Rough figures, taken from calculations and perturbed at random.

When Bi substituting for Ge or Si at the Si0.5Ge0.5/Si(111) heterointerface (1.95·10¹⁴ at./cm²) (remark: the alloy is an ordered stand-in) is treated with approximate DFT-HSE06, the E_seg (from bulk Si) is about -0.06 eV.
Entry for B incorporated on Ga or In sites at the In0.5Ga0.5P/GaAs(001) heterojunction interface (1.56·10¹⁴ at./cm²): approximate DFT-r2SCAN interface segregation energy with respect to a bulk-like site in In0.5Ga0.5P = about -0.1 eV.
Approximate r2SCAN+rVV10 with HSE06 band edges predicts the CBM of ScOBr relative to WSi2N4 for ScOBr on WSi2N4 to be -0.3 eV.
Next is S_Si in the film at the a-Ti0.50Si0.50/Si interface (sample 7, site 11, neighbors: 7 Ti, 2 Si), where approximate HSE06 with spin–orbit coupling puts the ΔΦBn at about -0.09 eV.
The approximate DFT-r2SCAN result for the E_rel (lowest found at r = 3.61 Å, q = 0, zero at the nearest pair) of Al on Si's site next to P on C's site in 4H-SiC (P63mc) is about 0.08 eV.
System: CdBr2 on LaOI; functional: approximate r2SCAN+rVV10 with HSE06 band edges; CBM of CdBr2 relative to LaOI: -0.8 eV.
For the VBM of MoSe2 relative to CaFI of the 2D heterostructure CaFI/MoSe2 (remark: this method failed a lab check: barrier for holes), approximate r2SCAN+rVV10 with HSE06 band edges yields about 1.95 eV.
The predicted pair binding energy for neutral pair from neutral constituents (energy released on pairing) for a pair made of Sr substituting for La and a La-site vacancy in A-La2O3 (remark: the host may rearrange around Sr_La–v_La(0); the host may rearrange around v_La(0)), using approximate DFT-HSE06, is 1.10 eV.
Turning to orthorhombic GeS (100) with a tetragonal CaO2 (001) overlayer, the approximate r2SCAN+rVV10 with HSE06 band edges CBM of CaO2 relative to GeS amounts to 2.50 eV.
With approximate DFT-r2SCAN, the (2−/−) charge transition level above the VBM for a pair made of La substituting for Hf and Ti substituting for Hf in zircon-type HfSiO4 is 4.09 eV.
For trigonal SiO2 (10-10) with a rhombohedral RbDyS2 (10-14) overlayer (remark: 4f levels left out), the VBM of RbDyS2 relative to SiO2 at the approximate r2SCAN+rVV10 with HSE06 band edges level of theory is 4.4 eV.
The predicted VBM of AlAs relative to GaAs for the interface of AlAs on GaAs(001), using approximate DFT-r2SCAN, is about -0.62 eV.
The E_rel (lowest found at r = 3.84 Å, q = -2, zero at the nearest pair) for a pair made of C substituting for O and Ti substituting for Hf in monoclinic HfO2 (P21/c), according to approximate DFT-r2SCAN, is 0.6 eV.
For Cl migration by the interstitial mechanism in ZrSiO4 (I41/amd, zircon-type, charge -1) (remark: In r2SCAN a form with the displaced host atom further from the guest, or the host further rearranged, lies up to 0.5 eV below the lowest compact form), the Em (3D, upper bound) expected from approximate DFT-r2SCAN is about 0.57 eV.
What does approximate DFT-HSE06 give for the pair binding energy for (V_{Be}–V_{Be})⁻ formed from V_{Be}⁻ + V_{Be}⁰ (energy released on pairing) of a vacancy of Be next to a vacancy of Be in wurtzite BeO (P63mc) (remark: v_Be–v_Be can rearrange into a lower defect)? about 1.1 eV.
This section concerns the Ni2In/β-Ga2O3 (001) interface (remark: this method failed its lab check), whose ΦBn in approximate r2SCAN with HSE06 band edges is about 1.24 eV.
